Estimates, from a fitted model

For each compound: ML-estimated forbidden gap [electron-volts]; ML-estimated average atomic volume [Å³]; ML-estimated thermal conductivity λ [W/m·K]
Na2As4Se4O19 | 4.44, 13.77, 2.06
Cs₂Hf₀.₉₉Re₀.₀₁Cl₆ | 4.27, 31.1, 0.71
Co₀.₁Zn₁.₉CdTe₃ | 1.92, 29.6, 2.18
SnSe0.96S0.04 | 0.87, 26.6, 1.33
Ag₃Ta₂Cs₃Se₈ | 2.22, 32.1, 0.53
Na₀.₀₄Cs₀.₉₆ScO₂ | 4.88, 18.43, 1.94
In0.39Ga0.61As | 0.88, 24.6, 8.7
RbPb0.7Sn0.3I3 | 1.49, 44.3, 0.256